Values estimated by a neural network for possibly hypothetical materials:

| Compound | Space group | Case | Method | Remark | Result |
|---|---|---|---|---|---|
| monoclinic ZrBe6C3N8O10 | P21 | - | ML-r²SCAN+rVV10 | - | estimated E_gap 2.64 eV |
| rhombohedral Mg16Te9Se3S4 | R-3m | point defect Li_Mg | ML-r²SCAN+rVV10 with HSE06 band edges | further charges may be stable | (0/−) charge transition level above the VBM 0.03 eV |